{"compound": "ZnSe (zinc selenide)", "space_group": "#181", "system": "Va_Zn migration, ion charge: 2, path: the easiest", "method": "ML-r2SCAN on a learned potential's paths", "barrier height for migration [eV]": 0.8}
{"compound": "V3Sc2Rb3S12", "space_group": "#15", "method": "ML-r²SCAN", "bulk modulus [GPa]": 22}
{"compound": "CrPuBaO6", "space_group": "#36", "method": "ML-HSE", "predicted band gap [eV]": 2.5}
{"compound": "Fe2ZrB2", "space_group": "#70", "system": "(011) surface", "method": "ML-r²SCAN", "WF [eV]": 3.7}
{"compound": "Ca3V2O8", "space_group": "R-3m", "system": "O vacancy", "method": "ML-DD-RSH-CAM", "remark": "further charges may be stable", "(+/0) donor level above the valence band [eV]": 5.0}
{"compound": "Y5HfN5", "space_group": "#12", "system": "Va_Hf⁰, Hf-rich", "method": "ML-r²SCAN", "formation energy E_f [eV]": 4.4}
{"compound": "cubic LaRh2(100) on top of CsCl-type TbMg(100)", "method": "ML-r2SCAN+rVV10", "remark": "this method failed a lab check", "ideal work of separation (W_sep) [J/m²]": 3.4}
{"compound": "amorphous Co71Ta29 oxide", "method": "ML-r2SCAN with HSE06's shift", "remark": "a learned potential made the glass; this method failed a lab check", "predicted E_Tauc [eV]": 4.1}
{"compound": "MoIr3/Ge(111)", "method": "ML-r²SCAN", "interfacial energy [J/m²]": 1.0}
{"compound": "Bi2Ga2Te9Se6", "space_group": "#1", "system": "(110) surface", "method": "ML-r2SCAN+rVV10", "valence band maximum below the vacuum level [eV]": 5.3}
{"compound": "Be4ZnSe5", "space_group": "#82", "system": "temperature: 300", "method": "ML-r2SCAN+rVV10", "mean κ_lat at room temperature with no phonon–isotope scattering (r2SCAN phonon BTE) [W/(m K)]": 33}
{"compound": "ErAu2 on SiGe(001)", "method": "ML-r²SCAN", "interfacial energy [J/m²]": 0.6}